Estimated by a model fitted to DFT

Q: What does ML-predicted r2SCAN+rVV10 give for Pt₆Si₅(001) (P2₁/m)/FePt(101) (P4/mmm)?
A: The ideal work of separation is 3.81 J/m².

Task: estimate the ML-predicted r2SCAN+rVV10 result for TiAl(110) (P4/mmm)/CdS(100) (F4̄3m) (remark: this method failed a lab check: work of separation).
Answer: ideal work of separation 2.04 J/m²

Q: What does ML-predicted r2SCAN+rVV10 give for Ta₂N(0001) (P3̄1m)/Cu₃Al(100) (Pmmn)?
A: The ideal work of separation is 4.38 J/m².

Task: estimate the ML-predicted r2SCAN+rVV10 result for Pm-3m SrTl(100) on Pnnm In4Se3(100) (remark: this method failed a lab check: work of separation).
Answer: ideal work of separation 1.89 J/m²

Q: What does ML-predicted r2SCAN+rVV10 give for HfMo₂(111) (Fd3̄m)/Sc₂Si₂O₇(110) (C2/m) (remark: this method failed a lab check: work of separation)?
A: The ideal work of separation is 1.78 J/m².

Q: What does ML-predicted r2SCAN+rVV10 give for Rh(111) (Fm3̄m)/ZnSb₂O₆(100) (P4₂/mnm) (remark: this method failed a lab check: work of separation)?
A: The ideal work of separation is 1.87 J/m².

Task: estimate the ML-predicted r2SCAN+rVV10 result for P41212 Ti5Si4(100) on P-3m1 PtTe2(0001).
Answer: ideal work of separation 1.81 J/m²

Q: What does ML-predicted r2SCAN+rVV10 give for Ag₂F(011̄1) (P3̄m1)/RbLaO₂(0001) (R3̄m) (remark: this method failed a lab check: work of separation)?
A: The ideal work of separation is 0.53 J/m².

Q: What does ML-predicted r2SCAN+rVV10 give for Fm-3m TiN(100) on Pm-3m LiTl(100)?
A: The ideal work of separation is 1.26 J/m².

Task: estimate the ML-predicted r2SCAN+rVV10 result for Fm-3m ZrN(100) on P4/nmm TmOI(001) (remark: this method failed a lab check: work of separation).
Answer: ideal work of separation 0.81 J/m²

Q: What does ML-predicted r2SCAN+rVV10 give for Fm-3m Co2FeAl(110) on F-43m LiZnN(110) (remark: this method failed a lab check: work of separation)?
A: The ideal work of separation is 2.16 J/m².

Q: What does ML-predicted r2SCAN+rVV10 give for Fm-3m Cu(111) on Fd-3m LaRh2(111)?
A: The ideal work of separation is 2.6 J/m².